- I41md NbAs(101) on P4/nmm BiOI(001): ML-r2SCAN+rVV10 with HSE06 band edges (remark: this method failed a lab check) Schottky barrier Φ$_{n}$ -0.5 eV
- Zr$_{3}$GeO$_{8}$(001) [I-42m] covered by CaSnO$_{3}$(100) [Pnma]: ML-r2SCAN+rVV10 with HSE06 band edges valence band step from Zr$_{3}$GeO$_{8}$ to CaSnO$_{3}$ -0.2 eV
- crystalline Ta$_{3}$Ir in contact with a-HfSiO$_{4}$: ML-r2SCAN meta-GGA (remark: a learned potential made the glass; this method failed a lab check) effective work function (EWF) 4.3 eV
- rhombohedral In$_{6}$O$_{12}$Te (space group R-3), Sb at the In position ($\mathrm{Sb_{In}}$): ML-HSE06 hybrid DFT (remark: further charges may be stable) donor level (+/0) above E$_{v}$ 2.8 eV
- amorphous As65Ge14Te21: ML-r2SCAN+rVV10 (remark: a learned potential made the glass) energy of formation from the elements 0.1 eV atom⁻¹
- Mg2Si5C5O4 (space group P3m1), Mg and Si on each other's sites, charge: 0: ML-r2SCAN meta-GGA E$_{f}$ (close antisite pair) 2.6 eV
- orthorhombic Au$_{2}$O$_{12}$ScTb$_{4}$Y (space group Cmm2): ML-r2SCAN meta-GGA ion-clamped dielectric constant 4.9
- a-W$_{14.4}$P$_{11.4}$Pb$_{1.4}$O$_{72.9}$: ML-r2SCAN+rVV10 (remark: a learned potential made the glass) energy of formation from the elements -2.2 eV atom⁻¹